Surrogate-model predictions

## wurtzite GaN (P63mc), Cl on N's site next to W on Ga's site
ML-estimated HSE06 results
remark: shallow levels aren't counted
(+5/+4) CTL above the VBM: 0.48 eV

## orthorhombic hafnium(IV) oxide (HfO2) (Pca21), complex formed by antisite oxygen on the hafnium sublattice and hafnium-site yttrium
estimated HSE06 results
complex binding energy (positive = bound) for (O_Hf–Y_Hf)′′′ from O_Hf′′ + Y_Hf′: 0.3 eV

## zircon-type hafnium(IV) silicate, complex formed by oxygen-site nitrogen and carbon in an interstitial position
surrogate HSE06 results
complex binding energy (positive = bound) for (N_O–C_i)′ from N_O′ + C_i^×: 1.25 eV

## rhombohedral lithium metatantalate, B_i diffusion, q = -1
ML-estimated HSE06 results
migration barrier: 1.33 eV

## bulk 2H-tungsten(IV) sulfide, Mo_i diffusion, q = +2
ML-r²SCAN results
migration barrier: 1.15 eV

## Al2O3 (C2/m), Li migration by the vacancy mechanism, θ-phase, on Al's site, paired with a vacancy of Al, charge -5
ML-predicted r²SCAN results
migration barrier: 2.18 eV

## low quartz (silicon(IV) oxide), complex formed by silicon-site carbon and lithium in an interstitial position
ML-predicted HSE06 results
complex binding energy (positive = bound) for (C_Si–Li_i)^•• from C_Si^• + Li_i^•: -0.51 eV

## rock-salt titanium(IV) carbide, migration of the Cr_C–V_C pair
ML-predicted r²SCAN results
migration barrier: 4.55 eV

## zinc-blende GaAs (F-43m), interstitial K next to interstitial K
surrogate HSE06 results
complex binding energy (positive = bound) for neutral pair from neutral constituents: -0.18 eV

## elemental silicon (Si), complex formed by carbon in an interstitial position and manganese in an interstitial position
ML-estimated HSE06 results
remark: shallow levels aren't counted
(+1/0) CTL above the VBM: 0.84 eV

## zinc-blende boron monoarsenide, migration of the Hf_B–V_B pair, q = -1
estimated r²SCAN results
migration barrier: 3.64 eV

## monoclinic zirconium(IV) oxide, Co_i diffusion, q = +1
estimated r²SCAN results
migration barrier: 2.88 eV